RhInCr2Nb2O10 (No. 81) / ML-r²SCAN / predicted band gap 0.86 eV